All values below are estimates from a machine-learned model of what the named method would give, not calculations or measurements. Some random noise has been added.

The segregation energy (energy change on moving the dopant from inside the semiconductor to its most stable interface site) that ML-estimated r2SCAN assigns to the Ir2Si/SiGe(001) interface with one Ta atom in an interstitial position (remark: an idealized interface) is -3.0 eV.
Based on ML-estimated r2SCAN, the interfacial dopant segregation energy for Na on Ge(111) with interstitial Zr at the interface (remark: an idealized interface) is estimated at -1.5 eV.
Turning to a single Ge atom replacing Si at an interface site in the BaGe/Si(001) stack (remark: an idealized interface), the ML-estimated r2SCAN segregation energy amounts to -0.7 eV.
The bulk-to-interface segregation energy obtained with ML-estimated r2SCAN for an interface between amorphous B0.9Hf0.1O1.55 and Si(001) containing Zn substituting for Si (remark: an idealized interface; a learned potential made the glass) is -0.64 eV.
What does ML-estimated r2SCAN give for the solute segregation energy (energy with the dopant at its preferred interface site less that with it in the semiconductor) of one Se atom in place of a host Si atom at the buried interface of HfIr3-covered Si(001) (remark: an idealized interface)? -2.3 eV.
For reference, the ML-estimated r2SCAN best-site segregation energy for a single Sc interstitial at the interface between ZrGe2 (C49) and SiGe(110) (remark: an idealized interface) is -2.28 eV.
